Surrogate-model predictions

When a molybdenum diboride (10-11) [R-3m]/yttrium monosilicide (001) [Cmcm] junction is calculated with surrogate r2SCAN+rVV10, the work of separation is 2.65 J m-2.
We ran surrogate r2SCAN+rVV10 on a thallium hexachloroplatinate (100) [Fm-3m]/Ag2BaSnS4(001) [I222] junction and found that its work of separation is 0.4 J m-2.